ML-r²SCAN gives BaIr3Cu2 in P6/mmm a normalized volume derivative of the magnetic moment, (V/M)(dM/dV) of 4.00.
ML-r²SCAN predicts that Sn₂IrLa₂ in C2/m, #12 has a total DOS at the Fermi energy calculated with SOC of 0.597 per eV per atom.